| Crystal | Space group | System | Theory | Remark | Result |
|---|---|---|---|---|---|
| Sr3LaCa4 | C2/m | (001) surface | ML-r2SCAN meta-GGA | - | vacuum work function 2.7 eV |
| BaMg2O3 | Immm | - | ML-r2SCAN meta-GGA | - | electronic dielectric permittivity ε_el (r2SCAN meta-GGA) 3.5 |
| Ca2GePdPt3 | Cm, monoclinic | - | ML-r2SCAN meta-GGA | - | unscreened plasma frequency 3.7 eV |
| amorphous HfO2 covered by largely disordered Be3W, with 2 interfacial O atoms per nm² | - | - | ML-r2SCAN meta-GGA | a learned potential made the glass; this method failed a lab check | effective work function 3.9 eV |
| MgHgSn2As4 | I-4 | Mn on Mg's site | ML-r²SCAN+rVV10 with HSE06 band edges | further charges may be stable | ε(0/1+) − E_v 0.0 eV |
| AcGaF8 | C2/m, monoclinic | - | ML-r2SCAN meta-GGA | - | electronic dielectric permittivity ε_el (r2SCAN meta-GGA) 2.3 |
| GeO2 | P3121, trigonal | Ru dopant on a Ge site | ML-HSE06 hybrid DFT | further charges may be stable | ε(0/1+) − E_v 2.7 eV |
| C | P63/mmc, hexagonal | Rh in dilute solid solution | ML-r²SCAN+rVV10 | - | ΔH_sol (elemental solute reference) 5.5 eV |
| KLiLaAg(BO3)2 | P21/c, monoclinic | - | ML-HSE06 hybrid DFT | - | estimated E_g 4.4 eV |
| NaTaS5 | P21/c, monoclinic | - | ML-r²SCAN+rVV10 | - | isotope-pure κ_ph at T = 300 K, averaged over directions (BTE, r2SCAN) 1.2 W/mK |
| Ru2Pd(NO4)2 | P-1, triclinic | - | ML-r2SCAN meta-GGA | - | m_e* 3 m0 |
| MnInO2F4 | Pmmm, orthorhombic | - | ML-r²SCAN and r²SCAN+rVV10 | - | static dielectric constant κ 7 |
| melt-quenched amorphous TeBiOx (Te:Bi = 54:46) | - | - | ML-r²SCAN with HSE06's shift | a learned potential made the glass; this method failed a lab check | estimated Tauc band gap 3.5 eV |
| melt-quenched amorphous GeTaOx (Ge:Ta = 72:28) | - | - | ML-HSE06 hybrid DFT | a learned potential made the glass | estimated band gap E_g including band-tail states 4.9 eV |
| β-Al1.25In0.5Ga0.25O3/β-(AlxGa1−x)2O3 (x = 0.25) heterojunction (substrate: β-AlGaO3(010)) | - | - | an ML model of a dielectric-dependent hybrid+SOC | this method failed a lab check | band offset CBM(second layer) − CBM(first layer) 0.2 eV |
| Ra12Ti4Be3C6N14 | I4mm, tetragonal | - | ML-DFT (PBEsol) | - | ΔH_f -0.8 eV atom⁻¹ |
| Ti4VZn2O12 | P42mc, tetragonal | - | ML-r²SCAN+U+rVV10 | - | m_e* 6 m0 |
| Co2TiIn(102) surface | P4/mmm, tetragonal | - | ML-r2SCAN meta-GGA | - | vacuum work function 4.5 eV |
| ZnTe/Zn0.875Mg0.125S0.375Te0.625 heterojunction (substrate: InAs(001)) | - | - | ML-HSE06+SOC | this method failed a lab check | band offset VBM(first layer) − VBM(second layer) 0.2 eV |
| Nb (110) on SrVO3 (110) | - | - | ML-r²SCAN+rVV10 | this method failed a lab check | work of interfacial separation per unit area 2.6 J m⁻² |
| amorphous SiO2 covered by SbTa | - | - | ML-r2SCAN meta-GGA | a learned potential made the glass | unrelaxed work of adhesion 0.1 J m⁻² |
| RbNa2Cu3Pt2 | P-1, triclinic | - | ML-HSE06 hybrid DFT | - | estimated E_g 0.0 eV |
| Pu5PrSe4 | Immm, orthorhombic | - | ML-r²SCAN+rVV10 | - | G 35 GPa |
| melt-quenched amorphous Ge–Si–Se (12 at.% Ge, 36 at.% Si and 52 at.% Se) | - | - | ML-r²SCAN+D3 | a learned potential made the glass | estimated electronic band gap ignoring tail states 1.9 eV |